Learned estimates of DFT results (not calculations):

We ran ML-DFT (r2SCAN) on CsLi(NH₂)₂ [P6₂22, no. 180] and found that its effective mass of a hole (m*h) is 5 m0.
When amorphous HfO₂-doped TeO₂ (16 mol% HfO₂) is calculated with ML-DFT (r2SCAN) (remark: a learned potential made the glass), the ε(0) is 20.